Surrogate-model predictions

* alpha-quartz GeO2, Ti-Na pair (Ti_Ge–Na_Ge): estimated HSE binding energy (positive if they attract) (Fermi level at the conduction band's bottom) 0.24 eV
* cuprite Cu2O, Mn-S pair (Mn_i–S_O): surrogate HSE binding energy (positive if they attract) (S_O(0) + Mn_i(+1) → S_O–Mn_i(+1)) 0.07 eV
* HfO2 [Pca21], W-As pair (W_Hf–As_O): ML-estimated HSE binding energy (positive if they attract) (As_O(-1) + W_Hf(-1) → As_O–W_Hf(-2)) 0.76 eV
* Ge, pair made of the vanadium interstitial and the Cu interstitial: ML-HSE binding energy (positive if they attract) (Cu_i(+1) + vanadium_i(0) → Cu_i–vanadium_i(+1)) 0.44 eV
* monoclinic ZrO2 [P21/c], Ni on Zr's site next to interstitial H: estimated HSE binding energy (positive if they attract) (Fermi level at mid-gap) 1.14 eV
* GaN, Li-Ga pair (Li_i–Ga_i): estimated HSE binding energy (positive if they attract) (Ga_i(+1) + Li_i(+1) → Ga_i–Li_i(+2)) -0.11 eV
* quartz (SiO2) [P3221], Ca-Ca pair (Ca_Si–Ca_Si): ML-estimated HSE binding energy (positive if they attract) (Ca_Si(-2) + Ca_Si(-1) → Ca_Si–Ca_Si(-3)) -0.32 eV
* BN [F-43m], S on N's site next to interstitial Be: ML-predicted HSE binding energy (positive if they attract) (between neutral defects) 0.32 eV
* Si2N2O [Cmc21], Cl-C pair (Cl_O–C_O): ML-estimated HSE binding energy (positive if they attract) (C_O(+1) + Cl_O(+1) → C_O–Cl_O(+2)) -0.25 eV
* InGaZnO4 [P2/m], Fe-Ta pair (Fe_i–Ta_In), ordered alloy structure: ML-HSE binding energy (positive if they attract) (between neutral defects) 0.14 eV
* ordered Hf0.5Zr0.5O2 [Pc], Sc-La pair (Sc_Zr–La_Zr), ordered alloy structure: estimated HSE binding energy (positive if they attract) (La_Zr(+1) + Sc_Zr(+1) → La_Zr–Sc_Zr(+2)) 1.06 eV
* 2H-WS2, vacancy-Ti pair (V_S–Ti_W): ML-estimated HSE binding energy (positive if they attract) (between neutral defects) 0.36 eV
* InP, Mg-Al pair (Mg_In–Al_In): ML-predicted HSE binding energy (positive if they attract) (Al_In(0) + Mg_In(-1) → Al_In–Mg_In(-1)) -0.01 eV
* GaAs, Zr-Mg pair (Zr_Ga–Mg_Ga): estimated HSE binding energy (positive if they attract) (between neutral defects) 1.65 eV
* alpha-Al2O3 [R-3c], Co-Ti pair (Co_i–Ti_Al): estimated HSE binding energy (positive if they attract) (Ti_Al(+1) + Co_i(+1) → Ti_Al–Co_i(+2)) -0.18 eV
* GaSb, O-In pair (O_Sb–In_Ga): estimated HSE binding energy (positive if they attract) (between neutral defects) 0.46 eV